# Machine-learning estimates for real and hypothetical materials (not simulated directly)

Al$_6$Ge$_2$As$_3$Se$_8$ in P$\bar{1}$
functional: ML-r2SCAN meta-GGA
plasma frequency: 1.5 eV

Al3Ga on amorphous ZrO2
functional: ML-r2SCAN meta-GGA
remark: a learned potential made the glass; this method failed a lab check
EWF: 3.7 eV

monolayer platinum ditelluride in contact with tantalum diselenide
functional: ML-r2SCAN+rVV10 with HSE06 band edges
remark: this method failed a lab check
n-type SBH: 1.0 eV

InAlAs (87.5% In)/In$_{0.875}$Ga$_{0.125}$As$_{0.5}$P$_{0.5}$ heterojunction grown on AlAs$_{0.8125}$Sb$_{0.1875}$(001)
functional: ML-HSE06 + SOC
remark: this method failed a lab check
CBO (In$_{0.875}$Ga$_{0.125}$As$_{0.5}$P$_{0.5}$ − In$_{0.875}$Al$_{0.125}$As): 0.1 eV

Mo$_3$FeS$_4$ in P$\bar{1}$, neutral Mo vacancy, Mo-rich limit
functional: ML-r2SCAN meta-GGA
E$_f$: 2.2 eV

cubic germanium telluride (110) deposited on hexagonal molybdenum diselenide (0001)
functional: ML-r2SCAN+rVV10 with HSE06 band edges
VBO (GeTe − MoSe$_2$): 0.8 eV

silicon lanthanum oxynitride glass (La/(Si+La) = 0.24, N/(N+O) = 0.23)
functional: ML-HSE06 hybrid DFT
remark: a learned potential made the glass
estimated band gap E$_g$ including band-tail states: 4.6 eV

C-type gadolinium sesquioxide, migration of the Gd vacancy, ion charge: 3, path: the easiest
functional: ML-r2SCAN on a learned potential's paths
E$_m$: 2.5 eV

Fe$_2$TiTlCl$_8$ in P1
functional: ML-r2SCAN+U+rVV10
hole effective mass m$_p$*: 19 m₀

amorphous Sb29Si23Se41Te7
functional: ML-HSE06 hybrid DFT
remark: a learned potential made the glass
estimated band gap excluding tail states: 1.8 eV

Cs2K5Mo3O13 in P2/c
functional: ML-r2SCAN+U
estimated electronic band gap: 1.5 eV

Ga$_2$Pt$_6$B in Fm$\bar{3}$m
functional: ML-HSE06 hybrid DFT
estimated electronic band gap: 0.0 eV

Sn$_4$Ni$_5$Ta$_4$ in P$\bar{4}$3m
functional: ML-r2SCAN meta-GGA
shear elastic modulus: 79 GPa

WTeSe$_4$ bilayer
functional: ML-r2SCAN+rVV10
remark: this method failed a lab check
separation work: 0.31 J/m2

FeNa$_3$S$_3$ in P2$_1$/c
functional: ML-HSE06 hybrid DFT
high-frequency dielectric constant: 4.1

BaSrZn in P4/nmm, (001) surface
functional: an ML model of the study of adsorption in HSE06+D4 (starting from r2SCAN's structures)
E$_{ads}$ of CH$_3$ (HSE06+D4): 0.4 eV